# Neural-network predictions (not first-principles results)

monoclinic Cu$_2$GeSe$_3$(010) covered by fcc Pt(100) by ML-r²SCAN+rVV10 (remark: this method failed a lab check) → work of separation 2.55 J/m²
monoclinic ZrS$_3$(001) covered by cubic Ba$_2$MgWO$_6$(110) by ML-r²SCAN+rVV10 (remark: this method failed a lab check) → work of separation 0.37 J/m²
I4/mmm In(101) on I23 Bi12GeO20(110) by ML-r²SCAN+rVV10 (remark: this method failed a lab check) → work of separation 0.64 J/m²
palmierite-type Ba$_3$P$_2$O$_8$(0001) covered by orthorhombic BaGeO$_3$(001) by ML-r²SCAN+rVV10 (remark: this method failed a lab check) → work of separation 0.65 J/m²
X$_1$-La$_2$SiO$_5$(10-1) covered by cubic ZnS(110) by ML-r²SCAN+rVV10 (remark: this method failed a lab check) → work of separation 0.82 J/m²
rhombohedral BaGeF$_6$(10-10) covered by orthorhombic Ti$_6$Ge$_5$(010) by ML-r²SCAN+rVV10 (remark: this method failed a lab check) → work of separation 0.78 J/m²
I-42d MgGeAs2(110) on P-3m1 HfS2(0001) by ML-r²SCAN+rVV10 (remark: this method failed a lab check) → work of separation 0.22 J/m²
Fm-3m LaS(100) on Fd-3m Si(110), fit 2 by ML-r²SCAN+rVV10 (remark: this method failed a lab check) → work of separation 1.69 J/m²
rock-salt CdO(100) covered by bcc Li(110) by ML-r²SCAN+rVV10 (remark: this method failed a lab check) → work of separation 2.14 J/m²
cubic NiAl(110) covered by cubic LiZn(100) by ML-r²SCAN+rVV10 (remark: this method failed a lab check) → work of separation 2.14 J/m²
TiSi$_2$(001) (Fddd) covered by perovskite Ti$_3$AlC(100) by ML-r²SCAN+rVV10 (remark: this method failed a lab check) → work of separation 3.85 J/m²
Fm-3m PbSe(100) on Fm-3m TaN(100) by ML-r²SCAN+rVV10 (remark: this method failed a lab check) → work of separation 1.04 J/m²
B2 TiTc(110) covered by tetragonal AgLaOS(001) by ML-r²SCAN+rVV10 (remark: this method failed a lab check) → work of separation 2.51 J/m²
InSe(0001) (P-6m2) covered by bcc Mo(110) by ML-r²SCAN+rVV10 (remark: this method failed a lab check) → work of separation 1.55 J/m²
Pmn21 WTe2(001) on Fd-3m Si(111) by ML-r²SCAN+rVV10 (remark: this method failed a lab check) → work of separation 0.81 J/m²
P63/mmc Hf(10-10) on I-42d CuInSe2(110) by ML-r²SCAN+rVV10 (remark: this method failed a lab check) → work of separation 2.66 J/m²
orthorhombic MgGeN$_2$(100) covered by cubic CdF$_2$(110) by ML-r²SCAN+rVV10 (remark: this method failed a lab check) → work of separation 1.85 J/m²
hexagonal GaN(0001)A covered by tetragonal HgCdTe$_2$(001) [zincblende (100)], fit 3 by ML-r²SCAN+rVV10 (remark: this method failed a lab check) → work of separation 1.28 J/m²
orthorhombic CaSc$_2$O$_4$(100) covered by ZrSi2-type HfGe$_2$(010) by ML-r²SCAN+rVV10 (remark: this method failed a lab check) → work of separation 1.24 J/m²
orthorhombic CaCO$_3$(100) covered by orthorhombic SrSn(010) by ML-r²SCAN+rVV10 (remark: this method failed a lab check) → work of separation 0.54 J/m²
P-31m Ta2N(10-10) on I41/amd Mo2N(001), fit 3 by ML-r²SCAN+rVV10 (remark: this method failed a lab check) → work of separation 4.65 J/m²
orthorhombic Li$_2$PdO$_2$(001) covered by tetragonal ZrAl$_3$(001) by ML-r²SCAN+rVV10 (remark: this method failed a lab check) → work of separation 2.17 J/m²
hexagonal InGaO$_3$(0001) covered by cubic Li$_2$Se(110) by ML-r²SCAN+rVV10 (remark: this method failed a lab check) → work of separation 1.13 J/m²
corundum-type Mg$_4$Nb$_2$O$_9$(0001) covered by fcc Cu(110) by ML-r²SCAN+rVV10 (remark: this method failed a lab check) → work of separation 1.07 J/m²